Estimated by a model fitted to DFT

orthorhombic NbB (111) grown on trigonal BaMg2Bi2 (10-11) was studied in ML-estimated r²SCAN+rVV10 (remark: this method failed a lab check: work of separation), where its interfacial work of separation equals 1.63 J/m2.

Within ML-estimated r²SCAN+rVV10, cubic Pd (111) grown on tetragonal LaCuOSe (101) (remark: this method failed a lab check: work of separation) is found to have an interfacial work of separation of 1.74 J/m2.

tetragonal NdOBr (001) grown on cubic ZnSe (110) was studied in ML-estimated r²SCAN+rVV10, where its interfacial work of separation equals 0.21 J/m2.

Within ML-estimated r²SCAN+rVV10, cubic Au (111) grown on tetragonal LaOF (100) (remark: this method failed a lab check: work of separation) is found to have an interfacial work of separation of 0.72 J/m2.

hexagonal Ti (0001) grown on hexagonal Sc5Ge3 (10-10) was studied in ML-estimated r²SCAN+rVV10, where its interfacial work of separation equals 3.56 J/m2.

Within ML-estimated r²SCAN+rVV10, hexagonal Hf (10-10) grown on cubic RbCl (100) (remark: this method failed a lab check: work of separation) is found to have an interfacial work of separation of 0.54 J/m2.

Within ML-estimated r²SCAN+rVV10, Fd-3m MgCu2(111) on Fm-3m Pt(111) is found to have an interfacial work of separation of 4.41 J/m2.

tetragonal Na4OI2 (001) grown on tetragonal AgAlTe2 (101) was studied in ML-estimated r²SCAN+rVV10, where its interfacial work of separation equals 0.21 J/m2.

W (110) (Im-3m) grown on orthorhombic Pd3B (110) was studied in ML-estimated r²SCAN+rVV10, where its interfacial work of separation equals 4.31 J/m2.

Within ML-estimated r²SCAN+rVV10, tetragonal FePt (101) grown on orthorhombic CaCl2 (110) (remark: this method failed a lab check: work of separation) is found to have an interfacial work of separation of 0.61 J/m2.

Within ML-estimated r²SCAN+rVV10, rhombohedral Ca2AsI (10-14) grown on orthorhombic In4Te3 (010) is found to have an interfacial work of separation of 0.36 J/m2.

P6/mmm MgB2(0001) on Fd-3m NdMg2(111) was studied in ML-estimated r²SCAN+rVV10, where its interfacial work of separation equals 4.05 J/m2.

hexagonal WC (11-20) grown on hexagonal Tb (0001) was studied in ML-estimated r²SCAN+rVV10, where its interfacial work of separation equals 4.17 J/m2.

Within ML-estimated r²SCAN+rVV10, cubic Pb (110) grown on tetragonal ZnSnSb2 (110) (remark: this method failed a lab check: work of separation) is found to have an interfacial work of separation of 0.77 J/m2.

Within ML-estimated r²SCAN+rVV10, AlPO4 (10−12) with a Re (0001) overlayer (remark: this method failed a lab check: a work of adhesion's change between two substrates) is found to have an interfacial work of separation of 1.02 J/m2.

tetragonal IrO2 (110) grown on hexagonal Os (10-10) was studied in ML-estimated r²SCAN+rVV10, where its interfacial work of separation equals 3.01 J/m2.